Surrogate-model predictions for materials that may not exist (not calculations)

We ran ML-r2SCAN meta-GGA on Mg6Ga4Ge3P12 (I-42m) and found that its hole density of states mass is 1.43 m_e.
We ran ML-r2SCAN+rVV10 on Te$_{7}$H$_{6}$NNaZn$_{3}$S$_{2}$ (P2$_{1}$2$_{1}$2$_{1}$) and found that its hole density of states mass is 2.31 m_e.
When Tl$_{2}$Gd$_{2}$Ti$_{3}$O$_{10}$ (I4/mmm) is calculated with ML-r2SCAN+rVV10, the hole density of states mass is 2.30 m_e.
We ran ML-r2SCAN meta-GGA on SrErCuS3 (Cmcm) and found that its hole density of states mass is 1.37 m_e.